A fitted model's guesses for real and hypothetical materials

According to ML-r²SCAN+rVV10, a (100)-oriented surface of Cs$_2$SiCl$_6$ (Fm$\bar{3}$m, cubic) (from the bulk band edges) has an ionization potential of 6.00 eV.

According to ML-DFT (r2SCAN), a (01$\bar{1}$8)-oriented surface of Ag$_3$SF (R3m, rhombohedral) (from the bulk band edges) has an ionization potential of 5.71 eV.

At the ML-hybrid DFT (HSE06) level, the (100) surface of C6H12BO4N2Br (P1) (from the bulk band edges) shows an ionization potential of 6.97 eV.

According to ML-hybrid DFT (HSE06), a (100)-oriented surface of Cs$_3$PaO$_2$Br$_4$ (C2/c, monoclinic) (from the bulk band edges) has an ionization potential of 6.16 eV.

According to ML-hybrid DFT (HSE06), a (10$\bar{1}$0)-oriented surface of beryllium sulfide (P6$_3$mc, hexagonal) (from the bulk band edges) has an ionization potential of 7.03 eV.

At the ML-DFT (r2SCAN) level, a (001)-oriented surface of lead aluminate (P2$_1$, monoclinic) (from the bulk band edges) shows an ionization potential of 6.79 eV.

According to ML-DFT (r2SCAN), a (101)-oriented surface of Zn$_2$Si$_2$Sb$_3$P (Pm, monoclinic) (from the bulk band edges) has an ionization potential of 4.56 eV.

According to ML-r²SCAN+rVV10, a (100)-oriented surface of Cd$_2$TeS (P$\bar{4}$m2, tetragonal) (from the bulk band edges) has an ionization potential of 5.68 eV.

At the ML-hybrid DFT (HSE06) level, a (001)-oriented surface of C$_{17}$H$_{18}$N$_2$OS (P$\bar{1}$, triclinic) (from the bulk band edges) shows an ionization potential of 5.50 eV.

According to ML-hybrid DFT (HSE06), a (100)-oriented surface of Nb$_2$Rh$_2$InBi (I$\bar{4}$2d, tetragonal) (from the bulk band edges) has an ionization potential of 4.48 eV.

At the ML-hybrid DFT (HSE06) level, a (010)-oriented surface of SrY$_6$ScHgTe$_3$Se$_9$ (P$\bar{1}$, triclinic) (from the bulk band edges) shows an ionization potential of 4.98 eV.

According to ML-DFT (r2SCAN), the (100) surface of Cd(IO3)2 (P21/c) (from the bulk band edges) has an ionization potential of 7.58 eV.